- Y3Zr2Ta6Co2Ge6 [#6]: ML-r²SCAN predicted band gap 0.0 eV
- Sc5Ta3B4C6 [#156]: ML-r²SCAN predicted band gap 0.0 eV
- La3Ni3Sb4 [#216]: ML-r²SCAN predicted band gap 0.0 eV
- K4CuAuSb2 [#12]: ML-r2SCAN+rVV10 predicted band gap 1.3 eV